Properties predicted by machine learning for materials that may not exist (not simulated directly)

C8H4Br2BAs2S4 (C2/m); ML-DFT-HSE06; estimated band gap 1.43 eV
CaGeIn2P4 (I-42m); ML-GW (G0W0 from r2SCAN); estimated band gap 1.79 eV
ErF6Mo (Fm-3m); ML-DFT-HSE06 (remark: 4f levels left out); estimated band gap 4.60 eV
LaTaON2 (lanthanum tantalum oxynitride) (I212121); ML-G0W0 with spin-orbit coupling; estimated band gap 1.83 eV